Properties predicted by machine learning for materials that may not exist

When Al_Zn in CsLaZnTe3 (space group Cmcm) is calculated with an ML model of the study of a defect (r2SCAN, against HSE06's band edges, with one trapped carrier's self-interaction removed) (remark: further charges may be stable), the defect formation energy at mid-gap under the most favorable growth conditions is 0.1 eV.